Machine-learning estimates, not calculations

Within estimated r2SCAN+rVV10, Zr-terminated 211 MAX-structured Zr2SnC(0001) covered by Cu3Au(111) (remark: this method has passed no lab check, and failed one on pairs that react) is found to have an interface separation energy of 3.75 J/m².
the YNi2(110)/PrMg(110) interface was studied in estimated r2SCAN+rVV10, where its work of separation per unit area equals 2.81 J/m².